Predictions of a model fitted to DFT for known or invented materials.

Within ML-r2SCAN+rVV10, bilayer CuC3NH4Br (remark: this method failed a lab check) is found to have a separation work of 0.231 J m⁻².